# Values estimated by a neural network (not first-principles results)

Ca12Pu3Si6Ni10Au2(100) in P2_1/m by ML-r²SCAN → surface energy 0.8 J m-2